{"compound": "Co₄NdB", "space_group": "P6/mmm", "method": "ML-r2SCAN", "Drude plasma energy ħΩ_p [eV]": 3.04}
{"compound": "Sc₂ON", "space_group": "C2/c", "system": "(102̄) surface", "method": "ML-r2SCAN", "WF [eV]": 1.82}
{"compound": "amorphous Sb80Zn10In10 oxide", "method": "ML-r2SCAN+rVV10", "remark": "a learned potential made the glass", "Young's modulus [GPa]": 87}
{"compound": "TiSe₂/1L-PtSe₂ junction", "method": "ML-r2SCAN+rVV10 with HSE06 band edges", "remark": "this method failed a lab check", "electron Schottky barrier [eV]": 1.24}
{"compound": "AuPtPd₄", "space_group": "Fddd", "method": "ML-r2SCAN", "Drude plasma energy ħΩ_p [eV]": 5.10}
{"compound": "ZrBr", "space_group": "P6₃/mmc", "system": "(202̄1) surface", "method": "ML-r2SCAN", "WF [eV]": 3.63}
{"compound": "NiFeCaP₂", "space_group": "P4/nmm", "method": "ML-r2SCAN", "Drude plasma energy ħΩ_p [eV]": 2.62}
{"compound": "Pt₃Ba₂O₈", "space_group": "R3̄m", "method": "ML-r2SCAN", "static εr": 10.1}
{"compound": "C16H28MnN10O10", "space_group": "P-1", "system": "C on H's site, in the growth that favours it most", "method": "ML-r2SCAN with HSE06 band edges", "remark": "further charges may be stable", "formation energy ΔEf with the Fermi level at the center of the bandgap [eV]": 1.69}
{"compound": "HfSi₂ contact on InAlAs₂(110)", "method": "ML-r2SCAN", "γ_int [J/m²]": 0.70}
{"compound": "GaLiSe₂", "space_group": "P4₂/mcm", "method": "ML-HSE06", "estimated energy gap [eV]": 2.46}
{"compound": "PdCs₂BrCl₃", "space_group": "Amm2", "method": "ML-r2SCAN and r2SCAN+rVV10", "static εr": 4.69}
{"compound": "β-Ga₂O₃/β-Ga₀.₇₅Al₁.₂₅O₃ interface, strained to β-In₀.₅Ga₁.₅O₃ (001)", "method": "an ML model of a dielectric-dependent hybrid with spin–orbit coupling", "remark": "this method failed a lab check", "valence band offset Ev(β-Ga₂O₃) − Ev(β-Al₁.₂₅Ga₀.₇₅O₃) [eV]": 0.21}
{"compound": "Sn₂Ag₂ZnTe₂Se₂S₂", "space_group": "I4/m", "method": "ML-HSEsol", "estimated energy gap [eV]": 1.07}
{"compound": "Mg₂Sr", "space_group": "Fd3̄m", "system": "(311) surface", "method": "ML-r2SCAN", "surface energy σ [J/m²]": 0.67}
{"compound": "a-La₀.₆₂Mg₀.₃₈Ox", "method": "ML-r2SCAN+rVV10", "remark": "a learned potential made the glass", "gravimetric density [g/cm3]": 5.44}